ML-r2SCAN meta-GGA gives zirconium tantalum nitride (Zr7TaN8) [Fm-3m] an E_form of -1.84 eV atom⁻¹.

ML-r2SCAN meta-GGA gives a neutral vacancy on the oxygen sublattice (VO) in zinc cobalt oxide (ZnCo2O5) [C2/m] (O-rich conditions) a defect formation energy of 1.21 eV.

ML-r2SCAN+rVV10 with HSE06 band edges gives the Cu (100)/1L-α-In2Se3 (tetrahedral In down) junction (remark: this method failed a lab check) a Schottky barrier height for electrons of 0.21 eV.

ML-r2SCAN+rVV10 predicts that amorphous Sn51Ge31In18 oxide (remark: a learned potential made the glass) has a Young's modulus E of 106 GPa.

ML-HSE06 hybrid DFT gives thallium potassium fluoride (TlKF4) [Cmcm] an estimated band gap of 4.64 eV.

ML-r2SCAN+rVV10 gives a-(La2O3)0.331(HfO2)0.621(Sc2O3)0.048 (remark: a learned potential made the glass) a density of 7.45 g/cm3.

ML-r2SCAN with HSE06 band edges gives the IrSn2/CdS (0001) contact (remark: this method failed a lab check) a Schottky barrier height for electrons of 0.22 eV.

ML-r2SCAN+rVV10 gives a-Si0.76B0.15La0.09O0.497N0.922 (remark: a learned potential made the glass) a density of 3.16 g/cm3.

ML-r2SCAN+rVV10 predicts that a-Ga8Ge3P89 (at.%) (remark: a learned potential made the glass) has a density of 2.95 g/cm3.

ML-r2SCAN+rVV10 gives a-Si0.78La0.22O0.467N0.949 (remark: a learned potential made the glass) a density of 3.91 g/cm3.

ML-r2SCAN+rVV10 with HSE06 band edges gives a cubic YSb (100)/hexagonal BaAgP (10-10) Schottky contact (remark: this method failed a lab check) a Schottky barrier height for electrons of 0.68 eV.

ML-r2SCAN+rVV10 with HSE06 band edges gives trigonal Te (10-10) with a monoclinic Gd3BiO3 (100) overlayer (remark: 4f levels left out) a band offset VBM(Gd3BiO3) − VBM(Te) of 0.65 eV.

ML-r2SCAN meta-GGA predicts that cesium calcium neptunium selenide (Cs3Ca2NpSe6) [C2/m] has an E_form of -1.76 eV atom⁻¹.

ML-r2SCAN+rVV10 with HSE06 band edges predicts that tetragonal AgInS2 (101) with a cubic KMnF3 (100) overlayer has a band offset VBM(KMnF3) − VBM(AgInS2) of -0.76 eV.

an ML model of a dielectric-dependent hybrid + SOC predicts that Ba0.5Sr0.5TiO3/PbHf0.25Ti0.75O3, (001) orientation, at the in-plane lattice constant of GdScO3 (remark: this method failed a lab check) has a band offset VBM(Ba0.5Sr0.5TiO3) − VBM(PbHf0.25Ti0.75O3) of -0.71 eV.

ML-r2SCAN meta-GGA predicts that zirconium niobium carbide (ZrNb3C4) [R3] has an unscreened plasma frequency of 4.61 eV.